monolayer arsenene on V(110) | ML-r2SCAN+rVV10 | Wad (unrelaxed) 2.9 J/m2
monolayer BiOBr on Al(110) | ML-r2SCAN+rVV10 | Wad (unrelaxed) 0.3 J/m2
ML tin monosulfide contacted by rhenium(0001) | ML-r2SCAN+rVV10 | Wad (unrelaxed) 2.7 J/m2
monolayer ZrNCl on Cu(100) | ML-r2SCAN+rVV10 | Wad (unrelaxed) 0.4 J/m2
ML platinum disulfide contacted by Td-MoTe2 | ML-r2SCAN+rVV10 | Wad (unrelaxed) 0.3 J/m2
ML h-BN contacted by titanium nitride (100) | ML-r2SCAN+rVV10 | Wad (unrelaxed) 0.4 J/m2
ML bismuth oxychloride contacted by cobalt(10-10) | ML-r2SCAN+rVV10 | Wad (unrelaxed) 0.5 J/m2
ML WSi2N4 contacted by tantalum(100) | ML-r2SCAN+rVV10 | Wad (unrelaxed) 0.8 J/m2
ML gallium selenide contacted by palladium(100) | ML-r2SCAN+rVV10 | Wad (unrelaxed) 1.2 J/m2
ML zirconium disulfide contacted by vanadium nitride (100) | ML-r2SCAN+rVV10 | Wad (unrelaxed) 0.9 J/m2
ML gallium selenide contacted by niobium disulfide | ML-r2SCAN+rVV10 | Wad (unrelaxed) 0.3 J/m2
ML zirconium disulfide contacted by Td-MoTe2 | ML-r2SCAN+rVV10 | Wad (unrelaxed) 0.3 J/m2
monolayer MoSSe (Se side down) on HfSiS | ML-r2SCAN+rVV10 | Wad (unrelaxed) 0.3 J/m2
ML MoSSe (Se side down) contacted by zirconium silicon selenide | ML-r2SCAN+rVV10 | Wad (unrelaxed) 0.3 J/m2
ML WSi2N4 contacted by niobium diselenide | ML-r2SCAN+rVV10 | Wad (unrelaxed) 0.3 J/m2
ML gallium telluride contacted by titanium carbide (100) | ML-r2SCAN+rVV10 | Wad (unrelaxed) 0.4 J/m2